Rough figures, taken from calculations and perturbed at random.

Property: ΔE$_{seg}$ per defect; system: the C-doped Mo Σ5(310) GB (tight-site substitution); approximate LDA (VASP, on a learned potential's structure, grain ang: 16, relaxed ang: 10) value: about -2.1 eV.
With approximate DFT-r2SCAN, the ΔE$_{seg}$ per defect for a Σ5(310) grain boundary in Cu with S in hole 1 and S for its tight atom is -1.4 eV.
For a (10$\bar{1}$5) GB in Ru with C occupying interstitial sites 1 and 3 and O substituting for Ru at the compressed site, approximate r2SCAN (Ansatz, on a learned potential's structure, cutoff ev: 650, mesh ang: 32) gives the ΔE$_{seg}$ per defect as -1.68 eV.
The approximate r2SCAN (Ansatz, on a learned potential's structure, mesh ang: 32) number for the ΔE$_{seg}$ per defect of a Σ17(530) grain boundary in Cu with S for its roomy atom is about -0.60 eV.
